Machine-learning estimates, not calculations

Task: estimate the ML-predicted r²SCAN result for Mn migration by the interstitial mechanism in SiC [F-43m] (3C, charge +3).
Answer: migration barrier 3.3 eV

Q: What does estimated r²SCAN give for N migration by the interstitial mechanism in YF3 [Pnma] (orthorhombic, charge -1)?
A: The migration barrier is 0.72 eV.

Task: estimate the ML-estimated HSE result for Ti<sub>i</sub> diffusion in zinc-blende cadmium telluride (neutral charge state).
Answer: migration barrier 0.72 eV

Q: What does estimated r²SCAN give for Au<sub>i</sub> diffusion in rhombohedral lithium tantalate (1+ charge state)?
A: The migration barrier is 1.31 eV.